According to ML-r²SCAN+rVV10, copper bismuth telluride (CuBiTe) (space group Pnma, orthorhombic) has an elastic modulus c33 of 68 GPa.